Surrogate-model predictions

At the ML-r2SCAN+rVV10 level, Cmcm ScSi(010) on I4/mmm Ba2ZnN2(101) (remark: this method failed a lab check: work of separation) shows an interface separation energy of 1.31 J m⁻².

According to ML-r2SCAN+rVV10, hexagonal MoC (101̄0) on top of rhombohedral KErTe₂ (101̄4) (remark: this method failed a lab check: work of separation) has an interface separation energy of 0.96 J m⁻².

According to ML-r2SCAN+rVV10, tetragonal NbP (001) on top of cubic ScSe (100) has an interface separation energy of 1.96 J m⁻².

According to ML-r2SCAN+rVV10, hexagonal WC (112̄0) on top of rhombohedral TlSbTe₂ (0001) (remark: this method failed a lab check: work of separation) has an interface separation energy of 0.99 J m⁻².

According to ML-r2SCAN+rVV10, TiO₂ (100) [P4₂/mnm] on top of orthorhombic PbCl₂ (100) has an interface separation energy of 0.47 J m⁻².

At the ML-r2SCAN+rVV10 level, tetragonal Ti₅Se₄ (110) on top of perovskite LaLuO₃ (100) (remark: this method failed a lab check: work of separation) shows an interface separation energy of 1.3 J m⁻².

According to ML-r2SCAN+rVV10, hexagonal Ti (0001) on top of antifluorite Mg₂Si (110) (remark: this method failed a lab check: work of separation) has an interface separation energy of 2.61 J m⁻².

At the ML-r2SCAN+rVV10 level, C2/m Y2Si2O7(110) on R-3m NaLuS2(0001) shows an interface separation energy of 0.69 J m⁻².

According to ML-r2SCAN+rVV10, δ-NbN (100) on top of pyroxene-type BiGaO₃ (100) (remark: this method failed a lab check: work of separation) has an interface separation energy of 1.91 J m⁻².

At the ML-r2SCAN+rVV10 level, cubic LaPt₂ (111) on top of rhombohedral HgIn (011̄2) shows an interface separation energy of 2.25 J m⁻².

At the ML-r2SCAN+rVV10 level, hexagonal Zr₅Al₃C (101̄0) on top of zinc-blende BeTe (110) (remark: this method failed a lab check: work of separation) shows an interface separation energy of 1.28 J m⁻².

According to ML-r2SCAN+rVV10, trigonal MgI₂ (0001) on top of monoclinic HgCdO₂ (100) has an interface separation energy of 0.32 J m⁻².

According to ML-r2SCAN+rVV10, tetragonal TiAl₃ (101) on top of CsCl-type PrHg (111) has an interface separation energy of 2.47 J m⁻².

At the ML-r2SCAN+rVV10 level, cubic FeNi₃ (110) on top of bcc V (110) shows an interface separation energy of 5.52 J m⁻².

According to ML-r2SCAN+rVV10, bcc Li (110) on top of ferroelectric orthorhombic HfO₂ (100) (remark: this method failed a lab check: work of separation) has an interface separation energy of 1.43 J m⁻².

According to ML-r2SCAN+rVV10, a CoAl (110) coating on monazite-type LaPO₄ (001) (remark: this method failed a lab check: a work of adhesion's change between two substrates) has a work of interfacial separation per unit area of 0.94 J m⁻².

According to ML-r2SCAN+rVV10, a Li (110) coating on lithiophosphate-type Li₃PO₄ (010) (remark: this method failed a lab check: a work of adhesion's change between two substrates) has a work of interfacial separation per unit area of 0.67 J m⁻².

According to ML-r2SCAN+rVV10, hexagonal MnTe (101̄2) on top of rhombohedral Y₆WO₁₂ (101̄1) has an interface separation energy of 1.34 J m⁻².

According to ML-r2SCAN+rVV10, Fm-3m YP(100) on Fdd2 Sr3P4(110) (remark: this method failed a lab check: work of separation) has an interface separation energy of 0.77 J m⁻².

At the ML-r2SCAN+rVV10 level, an Ir (001) coating on tugarinovite-type MoO₂ (100) (remark: this method has passed no lab check, and failed one on pairs that react) shows a work of interfacial separation per unit area of 2.27 J m⁻².

At the ML-r2SCAN+rVV10 level, cubic MgAu (111) on top of cubic YIr₂ (111) shows an interface separation energy of 3 J m⁻².

According to ML-r2SCAN+rVV10, CuAu(101) on TaN-ended Ta2N(11−21) (ε-Fe2N structure) (remark: this method has passed no lab check, and failed one on pairs that react) has a work of interfacial separation per unit area of 3.14 J m⁻².

At the ML-r2SCAN+rVV10 level, trigonal SrMg₂N₂ (0001) on top of orthorhombic CaSO₄ (001) shows an interface separation energy of 0.56 J m⁻².

According to ML-r2SCAN+rVV10, cubic Ir₃Ge₇ (100) on top of fcc Pt (100) has an interface separation energy of 4.01 J m⁻².